Output of a DFT surrogate for possibly hypothetical materials:

When Pd incorporated on the Ga sublattice in Ga2AsP (R3m) is calculated with ML-r²SCAN with HSE06 band edges (remark: further charges may be stable), the E(+1/0) - E_VBM is 0.2 eV. When amorphous Si60Sc40 oxide is calculated with an ML model of a learned potential, the dens. is 2.8 g/cm³. When Au3Zn deposited on CdS(10-10) is calculated with ML-r2SCAN meta-GGA, the specific interface energy γi is 0.5 J m-2. When ZrSeF2 (P2/m) is calculated with ML-r²SCAN+rVV10, the valence-band hole effective mass is 0.7 m₀. When a neutral vacant Se site in Zn2HgSe3 (Cmc2_1) (Se-rich limit) is calculated with ML-r²SCAN+rVV10, the defect formation energy is 2.1 eV. When the VBiMg2O6 (130) surface (Cmc2_1) is calculated with ML-r2SCAN meta-GGA, the ionization energy is 6.1 eV. We ran ML-r2SCAN meta-GGA on RbF (Cmcm) and found that its valence-band hole effective mass is 4 m₀. When a single Sb ↔ V site swap in V2TaSbS5O5 (P2_1/c) (charge: 0) is calculated with ML-r2SCAN meta-GGA, the energy required to interchange two atoms on nearby lattice sites is 2.0 eV. When NbK3TeS3 (F-43m) is calculated with ML-r2SCAN meta-GGA, the ε_elec from r2SCAN is 3.7. When Sn2Zn2SbP3 (P222_1) is calculated with ML-r²SCAN+rVV10, the bulk modulus is 67 GPa. We ran ML-r2SCAN meta-GGA on the Ag4SrSb2 (11-20) surface (R-3m) and found that its electron work function is 4.0 eV. When a NiAl(110) contact to ML PdS2 is calculated with ML-r²SCAN+rVV10 with HSE06 band edges (remark: this method failed a lab check), the n-type Schottky barrier is 0.8 eV.